Crystal & Symmetry & Method & Remark & Result \\
\hline
Ni(111)–VN(001) (rock salt structure) interface & - & ML-r2SCAN+rVV10 & this method failed a lab check & work of separation (WoS) 2.6 J m⁻² \\
Ta$_3$Co(110) surface & Cmcm & ML-DFT (r2SCAN) & - & electron work function 4.1 eV \\